Calculated results with some random noise added

compound	symmetry	case	theory	remark	result
cassiterite (O2Sn)	-	Ta–vacancy defect pair (Ta_Sn–V_O)	approximate hybrid DFT (HSE06)	-	charge-state transition level (+1/+3) referenced to the VBM 2.4 eV
anatase O2Ti	I41/amd, No. 141	oxygen–titanium divacancy (V_O–V_Ti)	approximate hybrid DFT (HSE06)	the host may rearrange around v_O–v_Ti(+1)	charge-state transition level (-2/+1) referenced to the VBM 1.95 eV
2H-MoS2	-	W–vacancy defect pair (W_Mo–V_Mo)	approximate hybrid DFT (HSE06)	-	charge-state transition level (-2/-1) referenced to the VBM 0.94 eV
HfO2	Pca21, No. 29	La–Sc defect pair (La_Hf–Sc_Hf)	approximate hybrid DFT (HSE06)	the host may rearrange around La_Hf–Sc_Hf(+1); the host may rearrange around La_Hf–Sc_Hf(0)	charge-state transition level (0/+1) referenced to the VBM 0.72 eV
bixbyite In2O3	Ia-3	C on O's site next to interstitial H	approximate hybrid DFT (HSE06)	the host may rearrange around C_O–H_i(+5); C_O–H_i(+5) may not be converged; the host may rearrange around C_O–H_i(+3)	charge-state transition level (+3/+5) referenced to the VBM 1.91 eV
alpha-Al2O3	R-3c	N on O's site next to Si on Al's site	approximate hybrid DFT (HSE06)	N_O–Si_Al(+4) may not be converged	charge-state transition level (+3/+4) referenced to the VBM 0.49 eV
InP	-	vacancy on the P sublattice	approximate hybrid DFT (HSE06)	-	charge-state transition level (-1/+1) referenced to the VBM 0.9 eV
β-Ga2O3	-	oxygen divacancy (V_O–V_O)	approximate hybrid DFT (HSE06)	-	charge-state transition level (0/+2) referenced to the VBM 3.16 eV
GaP	-	Si–Si defect pair (Si_Ga–Si_Ga)	approximate hybrid DFT (HSE06)	-	charge-state transition level (0/+1) referenced to the VBM 1.9 eV
ordered Hf0.5Zr0.5O2	Pc, No. 7	C–Y defect pair (C_O–Y_Hf), an ordered alloy	approximate hybrid DFT (HSE06)	the host may rearrange around C_O–Y_Hf(+3)	charge-state transition level (+1/+3) referenced to the VBM 2.96 eV
MgO	-	B–Ti defect pair (B_Mg–Ti_Mg)	approximate hybrid DFT (HSE06)	B_Mg–Ti_Mg can rearrange into a lower defect	acceptor ionization energy (-1/0) 5.89 eV
InGaZnO4	P2/m	Li on Zn's site next to N on O's site, an ordered alloy	approximate hybrid DFT (HSE06)	the host may rearrange around Li_Zn–N_O(+6); Li_Zn–N_O(+6) may not be converged; Li_Zn–N_O(+4) has rearranged away from the named sites; Li_Zn–N_O(+4) may not be converged	charge-state transition level (+4/+6) referenced to the VBM 0.25 eV
monoclinic O2Zr	P21/c, No. 14	N–Sr defect pair (N_O–Sr_Zr)	approximate hybrid DFT (HSE06)	N_O–Sr_Zr(0) has rearranged away from the named sites; the host may rearrange around N_O–Sr_Zr(0)	acceptor ionization energy (-1/0) 2.14 eV
4H-SiC	P63mc	F on C's site next to Mg on Si's site	approximate hybrid DFT (HSE06)	-	charge-state transition level (-1/+1) referenced to the VBM 2.23 eV
tungstenite (S2W)	P63/mmc, No. 194	Ti substituting for W	approximate hybrid DFT (HSE06)	-	charge-state transition level (-2/-1) referenced to the VBM 0.83 eV
beta-N4Si3	-	P–H defect pair (P_Si–H_i)	approximate hybrid DFT (HSE06)	-	charge-state transition level (-2/0) referenced to the VBM 4.08 eV
GaN	-	C–In defect pair (C_N–In_Ga)	approximate hybrid DFT (HSE06)	-	acceptor ionization energy (-1/0) 0.84 eV